These calculated values have been blurred a little, so none is exact

compound, symmetry, system, method, remark, result
Al2O3, C2/m, "interstitial As diffusion, θ-phase, charge -1", approximate r2SCAN, -, long-range migration barrier (along [0 1 0]) 0.96 eV
SnO2, P42/mnm, "+3 state of Fe_int, rutile, unpaired electrons: 5", approximate r2SCAN, -, migration barrier (along [0 0 1]) 0.05 eV
WSe2, -, "interstitially diffusing Au [+1], bulk 2H", approximate r2SCAN, "r2SCAN's barrier changed by -0.12 eV from the smaller supercell to the larger, so it may not be converged in the cell's size", activation energy for migration (within the (0 0 1) plane) 0.58 eV
SiO2, -, "interstitially diffusing C [0], α-quartz", approximate r2SCAN, "The r2SCAN search in 72 sites also met a path whose top is at only about 2.5 eV; The lowest form's or the saddle's largest moves, in the smaller cell and then in HSE06, add up to over 0.8 Å, so HSE06's value is less sure", long-range migration barrier (in all three dimensions) 2.53 eV
MgO, Fm-3m, "vacancy-mediated Al_Mg (V_Mg partner), q = -1, rock-salt", approximate r2SCAN, -, long-range migration barrier (in all three dimensions) 2.22 eV
GaAs, F-43m, "Hf_Ga with a neighbouring V_Ga carrying total charge -2, zinc-blende", approximate r2SCAN, -, diffusion barrier (in all three dimensions) 1.84 eV
In2O3, Ia-3, "migration of interstitial Au, bixbyite, charge +3", approximate r2SCAN, -, migration barrier (in all three dimensions) 1.56 eV
SiGe, F-43m, "interstitial Hf atoms, q = +1, ordered zinc-blende, unpaired electrons: 3", approximate HSE06, "If the spin changes on the way, to 1 unpaired electrons, the barrier in r2SCAN could be as low as 1.88 eV; If the spin changes on the way, to 1 unpaired electrons, the barrier in HSE06 could be as low as 1.95 eV", long-range migration barrier (in all three dimensions) 2.12 eV
Sc2O3, Ia-3, "interstitially diffusing Ru in charge state +2, bixbyite", approximate HSE06, "At the highest saddle the closed shell isn't the lowest electronic state; If the spin changes on the way, to 2 unpaired electrons, the barrier in r2SCAN could be as low as 3.01 eV; If the spin changes on the way, to 2 unpaired electrons, the barrier in HSE06 could be as low as 3.08 eV", migration enthalpy (in all three dimensions) 4.02 eV
ZrO2, -, "Mn on interstitial sites, q = +2, monoclinic, unpaired electrons: 3", approximate r2SCAN, "If the spin changes on the way, to 5 unpaired electrons, the barrier in r2SCAN could be as low as 2.84 eV; If the spin changes on the way, to 5 unpaired electrons, the barrier in HSE06 could be as low as 2.46 eV", activation energy for migration (along [1 0 1]) 3.26 eV
ZnS, -, "Al_Zn + V_Zn complex in charge state -1, zinc-blende", approximate r2SCAN, -, migration barrier (in all three dimensions) 1.17 eV
"hafnon, HfSiO4", -, "interstitially diffusing Ru, q = +2", approximate HSE06, "At the highest saddle the closed shell isn't the lowest electronic state; If the spin changes on the way, to 2 unpaired electrons, the barrier in r2SCAN could be as low as 1.84 eV; If the spin changes on the way, to 2 unpaired electrons, the barrier in HSE06 could be as low as 1.96 eV", activation energy for migration (along [0 0 1]) 2.24 eV